# Approximate values from a learned model for possibly hypothetical materials (not first-principles results)

Q: What does ML-r2SCAN with HSE06 band edges give for Pt7Cu/ZnO(10-10) (remark: this method failed a lab check)?
A: The barrier height Φ_Bn is 0.55 eV.

Task: estimate the ML-r2SCAN with HSE06 band edges result for ScCo/α-Ga2O3(11-20) (remark: this method failed a lab check).
Answer: barrier height Φ_Bn 0.25 eV

Q: What does ML-r2SCAN with HSE06 band edges give for Sc2Sb/AlGaN2(000-1) (remark: this method failed a lab check)?
A: The barrier height Φ_Bn is 1.27 eV.

Task: estimate the ML-r2SCAN with HSE06 band edges result for NbIr on F-terminated diamond(110) (remark: this method failed a lab check).
Answer: barrier height Φ_Bn 0.77 eV

Task: estimate the ML-r2SCAN with HSE06 band edges result for CoAl on Cd2SeTe(001) (remark: this method failed a lab check).
Answer: barrier height Φ_Bn 0.02 eV

Task: estimate the ML-r2SCAN with HSE06 band edges result for Hf3Rh5 on c-BN(110) (remark: this method failed a lab check).
Answer: barrier height Φ_Bn 2.85 eV

Q: What does ML-r2SCAN with HSE06 band edges give for ErS/β-Ga2O3(001) (remark: this method failed a lab check; 4f levels left out)?
A: The barrier height Φ_Bn is -0.10 eV.

Q: What does ML-r2SCAN with HSE06 band edges give for YC2/InP(001) (remark: this method failed a lab check)?
A: The barrier height Φ_Bn is 0.11 eV.

Task: estimate the ML-r2SCAN with HSE06 band edges result for HfMo2/c-BN(110) (remark: this method failed a lab check).
Answer: barrier height Φ_Bn 3.21 eV

Task: estimate the ML-r2SCAN with HSE06 band edges result for TaNi2/SiGe(110) (remark: this method failed a lab check).
Answer: barrier height Φ_Bn 0.65 eV

Q: What does ML-r2SCAN with HSE06 band edges give for Re3B/ZnO(000-1) (remark: this method failed a lab check)?
A: The barrier height Φ_Bn is -0.02 eV.

Task: estimate the ML-r2SCAN with HSE06 band edges result for Mg2Er on Si(111), with segregated Li (remark: this method failed a lab check; 4f levels left out).
Answer: barrier height Φ_Bn 0.32 eV

Q: What does ML-r2SCAN with HSE06 band edges give for ScNi2 on CdZnTe2(110) (remark: this method failed a lab check)?
A: The barrier height Φ_Bn is 0.32 eV.

Q: What does ML-r2SCAN with HSE06 band edges give for ZrNi2Si2/AlSb(001) (remark: this method failed a lab check)?
A: The barrier height Φ_Bn is 1.06 eV.

Q: What does ML-r2SCAN with HSE06 band edges give for Sc5Si3/Si(111), with Mo segregated at the interface (remark: this method failed a lab check)?
A: The barrier height Φ_Bn is 0.22 eV.

Task: estimate the ML-r2SCAN with HSE06 band edges result for MnSi/N-terminated diamond(001) (remark: this method failed a lab check).
Answer: barrier height Φ_Bn 3.10 eV

Task: estimate the ML-r2SCAN with HSE06 band edges result for Pt7Cu/AlSb(001) (remark: this method failed a lab check).
Answer: barrier height Φ_Bn 1.05 eV

Q: What does ML-r2SCAN with HSE06 band edges give for TiRu on 4H-SiC(0001) (remark: this method failed a lab check)?
A: The barrier height Φ_Bn is 1.34 eV.

Q: What does ML-r2SCAN with HSE06 band edges give for Pt3Te4 on GaN(0001) (remark: this method failed a lab check)?
A: The barrier height Φ_Bn is 0.45 eV.

Q: What does ML-r2SCAN with HSE06 band edges give for Er5Si3/Si(111), with Sc segregated at the interface (remark: this method failed a lab check; 4f levels left out)?
A: The barrier height Φ_Bn is 0.25 eV.

Task: estimate the ML-r2SCAN with HSE06 band edges result for Rh2Sn/ZnS(001) (remark: this method failed a lab check).
Answer: barrier height Φ_Bn 1.62 eV

Q: What does ML-r2SCAN with HSE06 band edges give for Ta2Ni/GaAs(001) (remark: this method failed a lab check)?
A: The barrier height Φ_Bn is 0.70 eV.

Task: estimate the ML-r2SCAN with HSE06 band edges result for ErBi/O-terminated diamond(001) (remark: this method failed a lab check; 4f levels left out).
Answer: barrier height Φ_Bn 3.39 eV

Q: What does ML-r2SCAN with HSE06 band edges give for ErS on BeTe(001) (remark: this method failed a lab check; 4f levels left out)?
A: The barrier height Φ_Bn is 1.81 eV.